Predictions of a model fitted to DFT for real and hypothetical materials (not simulated directly).

| compound | symmetry | method | result |
|---|---|---|---|
| tetragonal KW$_{2}$Mn$_{2}$ | I4/mmm | ML-r²SCAN | real part of the dielectric function at 633 nm 8.8 |
| tetragonal BaMg$_{4}$Sb$_{3}$ | P4/mmm | ML-r²SCAN | elastic constant C$_{12}$ 24 GPa |
| rocksalt mercury polonide | - | ML-r²SCAN | real part of the dielectric function at 633 nm 1.2 |
| Bi2OS2 | Pnma | ML-r2SCAN+rVV10 | calculated density 7.46 g cm⁻³ |
| cubic BaAgGa | P2$_{1}$3 | ML-r²SCAN | imaginary dielectric function ε$_{2}$ (interband only) at 1.25 eV 27.0 |
| NaAgGe2Cl6 | R3 | ML-r2SCAN+rVV10 shifted to the HSE06 gap | direct absorption coefficient at 589 nm 0.0 per μm |
| LiAl2VN4 | I-42m | ML-r²SCAN | effective mass of holes in the a–b plane 1.36 m0 |
| orthorhombic ZnMoRuPt | Pmmm | ML-r²SCAN | elastic constant C$_{11}$ 368 GPa |